These calculated values have been blurred a little, so none is exact

[approximate HSE06] polar orthorhombic hafnia in Pca2₁, O vacancy neighboring Zr substituting for Hf: binding energy (positive if they attract) (Zr_Hf(0) + v_O(-2) → Zr_Hf–v_O(-2)) = -0.23 eV
[approximate HSE06] monoclinic IGZO in P2/m, O self-interstitial neighboring Al substituting for Ga, long-range-ordered alloy: binding energy (positive if they attract) (Fermi level at the valence band's top) = 0.52 eV
[approximate HSE06] diamond (carbon), substitutional B atom neighboring a substitutional Al atom: binding energy (positive if they attract) (Fermi level at mid-gap) = -1.78 eV
[approximate HSE06] theta-aluminum oxide, Si substituting for Al neighboring Hf substituting for Al: binding energy (positive if they attract) (Hf_Al(-1) + Si_Al(0) → Hf_Al–Si_Al(-1)) = 1.5 eV
[approximate HSE06] low quartz (silicon dioxide), Mg substituting for Si neighboring Ge substituting for Si (remark: the host may rearrange around Mg_Si(0)): binding energy (positive if they attract) (between neutral defects) = -0.16 eV
[approximate HSE06] rutile germania in P4₂/mnm, F substituting for O neighboring F substituting for O: binding energy (positive if they attract) (Fermi level at the conduction band's bottom) = 0.25 eV
[approximate HSE06] 4H-SiC in P63mc, P on Si's site next to P on Si's site: binding energy (positive if they attract) (P_Si(+1) + P_Si(+1) + e⁻ → P_Si–P_Si(+1)) = -0.28 eV
[approximate HSE06] rutile stannic oxide, Sb substituting for Sn neighboring Nb substituting for Sn: binding energy (positive if they attract) (Nb_Sn(+1) + Sb_Sn(+1) → Nb_Sn–Sb_Sn(+2)) = -0.31 eV
[approximate HSE06] monoclinic gallium(III) oxide, Li substituting for Ga neighboring Cl substituting for O (remark: the host may rearrange around Cl_O–Li_Ga(+2)): binding energy (positive if they attract) (Fermi level at the host's own trapped hole's level) = 0.82 eV
[approximate HSE06] bixbyite yttria, Zr substituting for Y neighboring Hf substituting for Y: binding energy (positive if they attract) (Hf_Y(+1) + Zr_Y(0) → Hf_Y–Zr_Y(+1)) = 0.14 eV
[approximate HSE06] diamond cubic Si in Fd-3m, C on Si's site next to Te on Si's site: binding energy (positive if they attract) (C_Si(0) + Te_Si(0) → C_Si–Te_Si(0)) = 0.81 eV
[approximate HSE06] zinc-blende SiGe in F4̄3m, interstitial H neighboring Sb substituting for Si, long-range-ordered alloy (remark: Sb_Si–H_i(0) can rearrange into a lower defect; Sb_Si–H_i can rearrange into a lower defect): binding energy (positive if they attract) (Sb_Si(+1) + H_i(-1) → Sb_Si–H_i(0)) = 0.45 eV
[approximate HSE06] hexagonal boron nitride, N vacancy neighboring a B vacancy (remark: the host may rearrange around v_B–v_N(-2); v_B can rearrange into a lower defect): binding energy (positive if they attract) (v_B(-2) + v_N(0) → v_B–v_N(-2)) = 5.74 eV
[approximate HSE06] zircon (ZrSiO₄), P substituting for Si neighboring N substituting for O: binding energy (positive if they attract) (between neutral defects) = 4.6 eV
[approximate HSE06] hexagonal gallium(III) nitride, interstitial F neighboring Li substituting for Ga (remark: Li_Ga–F_i can rearrange into a lower defect; F_i can rearrange into a lower defect): binding energy (positive if they attract) (Li_Ga(-1) + F_i(0) → Li_Ga–F_i(-1)) = 2.02 eV
[approximate HSE06] hexagonal lanthana in P3̄m1, interstitial H neighboring a La vacancy (remark: the host may rearrange around v_La–H_i(+1); the host may rearrange around v_La(0)): binding energy (positive if they attract) (v_La(0) + H_i(+1) → v_La–H_i(+1)) = 0.63 eV